Machine-learning estimates, not calculations

Formula; Symmetry; Case; Functional; Remark; Result
beta-gallia; No. 12; Al_Ga–I_O center; ML-predicted HSE; shallow levels aren't counted; trap level E_t − E_v (2+/+) 0.6 eV
gallium mononitride; -; Ta_Ga–V_N center; ML-estimated HSE; shallow levels aren't counted; trap level E_t − E_v (3+/2+) 1.43 eV
bixbyite yttrium(III) oxide; -; As_Y–Be_i center; ML-estimated HSE; shallow levels aren't counted; trap level E_t − E_v (2+/0) 3.35 eV
m-zirconium oxide; -; Nb_Zr–W_Zr center; ML-predicted HSE; shallow levels aren't counted; trap level E_t − E_v (0/−) 4.42 eV
cubic diamond (carbon); -; Zn_C–C_i center; ML-estimated HSE; shallow levels aren't counted; trap level E_t − E_v (+/0) 2.16 eV
low quartz (silicon(IV) oxide); -; Al_Si–Si_i center; estimated HSE; shallow levels aren't counted; trap level E_t − E_v (+/−) 5.7 eV
elemental silicon; -; Cu_i–Na_i center; ML-estimated HSE; shallow levels aren't counted; trap level E_t − E_v (2+/+) 0.63 eV
wurtzite BeO; P63mc; F on O's site next to P on O's site; ML-HSE; shallow levels aren't counted; trap level E_t − E_v (2−/4−) 9.4 eV
h-boron nitride; P6_3/mmc; Zn on the B site complexed with C on the N site; estimated HSE; shallow levels aren't counted; trap level E_t − E_v (+/0) 0.72 eV
rhombohedral LaAlO3; R-3c; N on O's site next to interstitial Mn; surrogate HSE; shallow levels aren't counted; trap level E_t − E_v (6+/4+) 0.6 eV
magnesium monoxide; -; C_O–I_O center; estimated HSE; shallow levels aren't counted; trap level E_t − E_v (0/−) 3.89 eV
θ-aluminium oxide; No. 12; C_O–V_Al center; ML-HSE; shallow levels aren't counted; trap level E_t − E_v (5+/4+) 0.51 eV
2H-WS2; P63/mmc; Si on S's site next to a vacancy of W; ML-predicted HSE; shallow levels aren't counted; trap level E_t − E_v (−/2−) 1.02 eV
monoclinic hafnium zirconate; No. 7; In_Hf–H_i center, an ordered alloy; ML-estimated HSE; shallow levels aren't counted; trap level E_t − E_v (+/0) 0.45 eV
cubic BAs; F-43m; As on B's site next to interstitial F; ML-predicted HSE; shallow levels aren't counted; trap level E_t − E_v (+/0) 1.36 eV
zinc telluride; -; Ag_Zn–N_Te center; ML-estimated HSE; shallow levels aren't counted; trap level E_t − E_v (−/2−) 0.66 eV
monoclinic hafnium dioxide; No. 14; Al_Hf–B_Hf center; surrogate HSE; shallow levels aren't counted; trap level E_t − E_v (3−/4−) 5.55 eV
2H-tungsten(IV) selenide; -; In_W–V_Se center; estimated HSE; shallow levels aren't counted; trap level E_t − E_v (0/2−) 0.57 eV
cubic calcium difluoride; No. 225; Nb_Ca–Sr_Ca center; ML-HSE; shallow levels aren't counted; trap level E_t − E_v (+/0) 7.24 eV
gallium(III) antimonide; -; Ga_Sb–Na_Ga center; ML-predicted HSE; shallow levels aren't counted; trap level E_t − E_v (−/2−) 0.32 eV
aluminium nitride; -; Si_Al–W_Al center; ML-estimated HSE; shallow levels aren't counted; trap level E_t − E_v (4+/3+) 0.96 eV
argutite (germanium oxide); -; Be_Ge–P_O center; ML-estimated HSE; shallow levels aren't counted; trap level E_t − E_v (3+/+) 1.79 eV
sphalerite (zinc(II) sulfide); -; Y_Zn–Zr_Zn center; ML-predicted HSE; shallow levels aren't counted; trap level E_t − E_v (+/0) 3.11 eV
bixbyite indium sesquioxide; No. 206; Ag_In–N_O center; ML-predicted HSE; shallow levels aren't counted; trap level E_t − E_v (3+/2+) 1.23 eV
aluminium arsenide; -; Be_Al–Mo_Al center; surrogate HSE; shallow levels aren't counted; trap level E_t − E_v (+/0) 0.64 eV
4H-carborundum; -; N_Si–Co_i center; ML-HSE; shallow levels aren't counted; trap level E_t − E_v (+/0) 1.64 eV
rutile SnO2; P42/mnm; Si on O's site next to interstitial Li; surrogate HSE; shallow levels aren't counted; trap level E_t − E_v (+/0) 2.14 eV
hexagonal La2O3; P-3m1; Ba on La's site next to interstitial N; surrogate HSE; shallow levels aren't counted; trap level E_t − E_v (0/2−) 2.75 eV
rutile titanium(IV) oxide; No. 136; Co_i–Li_i center; surrogate HSE; shallow levels aren't counted; trap level E_t − E_v (4+/3+) 1 eV
β-Si3N4; P63/m; interstitial C next to interstitial H; ML-HSE; shallow levels aren't counted; trap level E_t − E_v (+/0) 2.1 eV
fluorite cerium(IV) oxide; -; Cd_Ce–Na_Ce center; ML-HSE; shallow levels aren't counted; trap level E_t − E_v (3−/5−) 1.81 eV